formula  space group  case  method  remark  result
lanthanum in iridium at 900 K  -  -  ML-DFT (r2SCAN)  -  grain boundary segregation free energy -2.2 eV
LiBiS2  R-3m  -  ML-DFT (r2SCAN)  -  ε(0) 114
ScAl(GaO3)2  R-3  (0001)-oriented surface, from the bulk band edges  ML-DFT (r2SCAN)  -  IP 6.7 eV
SrAc2O4  Pnma  (001)-oriented surface, from the bulk band edges  ML-DFT (r2SCAN)  -  IP 4.9 eV
RuAsTe  P2_1  -  ML-DFT (r2SCAN)  -  hole effective mass mp* 1.0 m0
F-43m SiGe(110)/Pbcn MgTe2O5(110), lattice match 2  -  -  ML-r²SCAN+rVV10 with HSE06 band edges  -  valence band offset Ev(SiGe) − Ev(MgTe2O5) 1.6 eV
Ag2ZnIn2S5  Cm  Mg_{In}  ML-hybrid DFT (HSE06)  further charges may be stable  (0/-) charge transition level above the VBM 0.1 eV
Y2Sr(MoO4)2(TeO3)2  P-1  calculated at 300 K  ML-DFT (r2SCAN)  -  kL (no isotope scattering) 1.9 W/(m K)
TiCuNi  Pnma  -  ML-DFT (r2SCAN)  -  estimated band gap Eg 0.0 eV
Rb2Al5Hg3BiTe12  P-1  -  ML-r²SCAN+rVV10  -  B0 20 GPa
W2CrH2  I4/mmm  -  ML-DFT (r2SCAN)  -  room-temperature resistivity 15 μΩ cm
amorphous Si0.6Al0.33Sc0.07O1.309N0.327  -  -  ML-DFT (r2SCAN)  a learned potential made the glass  estimated gap with tail states 3.4 eV
Ho2O2S (holmium oxysulfide)  P-3m1  -  ML-DD-r²SCANH  4f levels left out  estimated band gap Eg 4.9 eV
BaYZnTe3  Pnma  (111) surface  ML-r²SCAN+rVV10  -  surface energy 0.5 J/m²
CdZnTe2(001)–MoIr interface  -  -  ML-DFT (r2SCAN)  -  interfacial energy 1.5 J/m²
non-crystalline B2O3-BaO (molar ratio 52.7:47.3)  -  -  ML-r²SCAN+rVV10  a learned potential made the glass  E-modulus 43 GPa
SnBr2 (tin dibromide)  Pnma  -  ML-hybrid DFT (HSE06)  -  estimated band gap Eg 3.2 eV
LiInZn2  Fm-3m  (221)-oriented surface  ML-DFT (r2SCAN)  -  WF 3.8 eV
Cmc2_1 Cs2Se3(010)/Fm-3m BaO(100)  -  -  ML-r²SCAN+rVV10 with HSE06 band edges  -  valence band offset Ev(Cs2Se3) − Ev(BaO) 0.1 eV
Fe  Im-3m  dilute Ag solute  ML-DFT (r2SCAN)  -  solution energy relative to the elemental solute 2.0 eV
Zr2VAlN  P4/mmm  (101)-oriented surface  ML-DFT (r2SCAN)  -  WF 3.5 eV
NbTcAs2O10  C222_1  -  ML-DFT (r2SCAN)  -  electronic part of the relative permittivity (εel) 4.9
Ba2Pt6BAs  R-3m  -  ML-DFT (r2SCAN)  -  ΔHf -0.7 eV atom⁻¹
La3RhMg3Ge2  P-62m  -  ML-DFT (r2SCAN)  -  B0 63 GPa